Estimates for ideal, clean interfaces

CaZn2As2(10-11) [P-3m1] grown on AlN(10-10) [P63mc] by ML-predicted r2SCAN+rVV10 => work of separation 1.21 J/m²
BaTiF6(11-20) [R-3m] grown on NaI(100) [Fm-3m] by ML-predicted r2SCAN+rVV10 => work of separation 0.22 J/m²
Bi2Ir2O7(110) [Fd-3m] grown on ZrS3(001) [P21/m] by ML-predicted r2SCAN+rVV10 (remark: this method failed a lab check: work of separation) => work of separation 0.99 J/m²
Mo3Si(100) [Pm-3n] grown on K(100) [Im-3m] by ML-predicted r2SCAN+rVV10 => work of separation 1.1 J/m²